Task: estimate the ML-r2SCAN meta-GGA result for a TiH₂/ZnO(0001) Schottky contact.
Answer: specific interfacial energy -3.2 J m-2

Task: estimate the ML-GGA-PBEsol result for the (001) monoclinic Hg₅Y₃Te₂S₆ surface (Pm).
Answer: E_vac − EF 4.9 eV

Q: What does ML-r2SCAN on a learned potential's paths give for interstitial Y diffusion in monoclinic Ga₃Mg₆YN₈ (Cc) (ion charge: 2, path: the easiest)?
A: The barrier height for migration is 1.4 eV.

Task: estimate the ML-r2SCAN meta-GGA result for a dilute Sc solute in Ni (Fm-3m).
Answer: ΔH_sol (elemental solute reference) -0.8 eV

Q: What does ML-HSE06+SOC give for the Al₀.₅Ga₀.₅As₀.₂₅Sb₀.₇₅/GaSb₀.₈₇₅As₀.₁₂₅ heterojunction, strained to InP (001) (remark: this method failed a lab check)?
A: The band offset CBM(GaAs₀.₁₂₅Sb₀.₈₇₅) − CBM(Al₀.₅Ga₀.₅As₀.₂₅Sb₀.₇₅) is -0.2 eV.

Q: What does ML-r2SCAN with HSE06 band edges give for interstitial F in Rb3Na2PdF12 (P-1) (remark: further charges may be stable)?
A: The acceptor level (0/-1) above Ev is 2.0 eV.

Task: estimate the ML-r2SCAN with HSE06's shift result for melt-quenched amorphous Ge₀.₁₈As₀.₁₄Te₀.₃₆S₀.₃₂ (remark: a learned potential made the glass; this method failed a lab check).
Answer: estimated Tauc band gap 1.0 eV

Task: estimate the ML-r2SCAN meta-GGA result for monoclinic ZnCa₂Ge₂OS₆ (P2₁/c).
Answer: E_f -1.4 eV/atom

Q: What does ML-HSE06 hybrid DFT give for cubic ZnNi₆MgN₂ (Fm3̄m)?
A: The estimated energy band gap is 0.0 eV.

Task: estimate the ML-r2SCAN meta-GGA result for NbO on H-terminated diamond(111).
Answer: specific interfacial energy -1.0 J m-2

Q: What does ML-r2SCAN meta-GGA give for the (112̄) monoclinic Cr₂Mn₇U surface (C2/m)?
A: The Ead of N using r²SCAN is -2.1 eV.

Q: What does ML-r2SCAN with HSE06's shift give for amorphous Ta50Si18Al18Ba14 oxide (remark: a learned potential made the glass; this method failed a lab check)?
A: The estimated Tauc band gap is 5.0 eV.

Q: What does ML-HSE06 hybrid DFT give for N on S's site in BaCu2S2 (P21/c) (remark: further charges may be stable)?
A: The donor level (+1/0) above Ev is 0.0 eV.

Q: What does ML-r2SCAN+rVV10 give for melt-quenched amorphous silicon scandium boron oxynitride (Sc/(Si+Sc+B) = 0.29, B/(Si+Sc+B) = 0.12, N/(N+O) = 0.63) (remark: a learned potential made the glass)?
A: The mass density is 3.0 g/cm^3.

Task: estimate the ML-r2SCAN meta-GGA result for the (100) cubic ZrSi₃N₄ surface (Pm3̄m).
Answer: r²SCAN adsorption energy of OH -1.6 eV

Task: estimate the ML-r2SCAN with HSE06's shift result for melt-quenched amorphous Zr₀.₄₉Ge₀.₁₂As₀.₃₁Sb₀.₀₈ (remark: a learned potential made the glass; this method failed a lab check).
Answer: estimated Tauc band gap 2.3 eV

Q: What does ML-r2SCAN meta-GGA give for the (100) surface of Ba3Ir2Zn (P21/c)?
A: The surface energy γ is 0.4 J m-2.

Task: estimate the ML-r2SCAN meta-GGA result for rhombohedral RbHf₂P₃O₁₂ (R3̄c) (at 300 K).
Answer: phonon thermal conductivity of the isotopically pure crystal 1.6 W m⁻¹ K⁻¹

Q: What does ML-HSE06 hybrid DFT give for monoclinic Zn₁₄Sm₇B₇P₂O₄₇ (Pc)?
A: The optical permittivity ε_opt is 3.3.

Q: What does ML-r2SCAN meta-GGA give for the (012) surface of MgNi6Sb (Pmm2)?
A: The surface energy γ is 1.6 J m-2.

Q: What does ML-r2SCAN+rVV10 give for the (105) tetragonal Sc₂RaO₂ surface (I4/mmm)?
A: The E_vac − EF is 2.6 eV.

Q: What does ML-r2SCAN+rVV10 give for the orthorhombic Ni₂Si(001)/tetragonal MgSb₂O₆(100) interface (remark: this method failed a lab check)?
A: The work of separation per unit area is 2.4 J m-2.

Q: What does ML-r2SCAN meta-GGA give for orthorhombic Au₁₇PtZn₈Sr₅ (Cmmm)?
A: The E_f is -0.5 eV/atom.

Q: What does ML-r2SCAN with hybrid band edges give for a-Al₀.₉B₀.₁O₁.₅/4H-SiC (remark: a learned potential made the glass; this method failed a lab check)?
A: The band offset CBM(Al₀.₉B₀.₁O₁.₅) − CBM(4H-SiC) is 1.1 eV.